## Yb2PtGe6 [Amm2], (100) surface
an ML model of the study of adsorption in HSE06+D4 (starting from r2SCAN's structures) results
adsorption energy of sulfur from HSE06 with the D4 dispersion correction: -1.9 eV

## Co15CuB16 [Pm], (111) surface
ML-RPBE results
DFT (RPBE) adsorption energy for H*: -0.3 eV

## Co3Si [Pm-3n], (100) surface
ML-RPBE results
DFT (RPBE) adsorption energy for H*: -0.5 eV

## CuMo3P2 (copper molybdenum phosphide) [P6/mmm], (20-21)-oriented surface
ML-RPBE results
DFT (RPBE) adsorption energy for O*: -0.8 eV

## Er3Pd2Ge2Zn [Cmcm], (010)-oriented surface
ML-RPBE results
DFT (RPBE) adsorption energy for H*: -0.2 eV

## Hf2RuCu intermetallic [P4/mmm], (102)-oriented surface
ML-RPBE results
DFT (RPBE) adsorption energy for H*: -0.8 eV

## TiFeC (titanium iron carbide) [Pmm2], (122)-oriented surface
an ML model of the study of adsorption in HSE06 (starting from r2SCAN's structures) results
HSE06 adsorption energy of H2O: -1.0 eV

## CaSc3Zn4 intermetallic [P4/mmm], (113)-oriented surface
ML-RPBE results
DFT (RPBE) adsorption energy for H*: -0.7 eV

## FePd5Pt4 intermetallic [Pm-3m], (111)-oriented surface
an ML model of the study of adsorption in HSE06+D4 (starting from r2SCAN's structures) results
adsorption energy of oxygen from HSE06 with the D4 dispersion correction: 0.9 eV

## Fe3Co intermetallic [P2_1/m], (100)-oriented surface
ML-r²SCAN results
O adsorption energy (r2SCAN): -1.0 eV

## CrGa4 intermetallic [Im-3m], (211)-oriented surface
an ML model of the study of adsorption in HSE06 (starting from r2SCAN's structures) results
DFT-HSE06 adsorption energy of atomic oxygen: -0.8 eV

## LaCoBN [P4/nmm], (113) surface
an ML model of the study of adsorption in HSE06+D4 (starting from r2SCAN's structures) results
adsorption energy of oxygen from HSE06 with the D4 dispersion correction: -1.4 eV